Neural-network predictions for known or invented materials (not calculations):

We ran ML-r²SCAN+rVV10 on P-6m2 WC(11-20) on a P-3m1 SnSe2(0001) substrate (remark: this method failed a lab check) and found that its work of separation is 1.97 J/m².
We ran ML-r²SCAN+rVV10 on Pm-3m CsPbF3(110) on Pnma CaZrO3(010) (remark: this method failed a lab check) and found that its work of separation is 1.18 J/m².
When Fm-3m SrF2(111) on a F-43m BeTe(110) substrate is calculated with ML-r²SCAN+rVV10 (remark: this method failed a lab check), the work of separation is 0.75 J/m².
When Cmcm ZrSi2(010) on Cmc21 Rb2S3(110) is calculated with ML-r²SCAN+rVV10 (remark: this method failed a lab check), the work of separation is 1.28 J/m².
We ran ML-r²SCAN+rVV10 on Fm-3m BaO(100) on an I4/mmm Ca4As2O(101) substrate (remark: this method failed a lab check) and found that its work of separation is 0.90 J/m².
When Fd-3m ZnGa2O4(111) on a Pm-3n V3Sn(100) substrate is calculated with ML-r²SCAN+rVV10 (remark: this method failed a lab check), the work of separation is 3.57 J/m².
When Pnma MoO3(100) on a R3m RbIO3(11-20) substrate is calculated with ML-r²SCAN+rVV10 (remark: this method failed a lab check), the work of separation is 0.20 J/m².
When P4/mmm NbIr(101) on a P42/mnm TiO2(101) substrate is calculated with ML-r²SCAN+rVV10 (remark: this method failed a lab check), the work of separation is 2.71 J/m².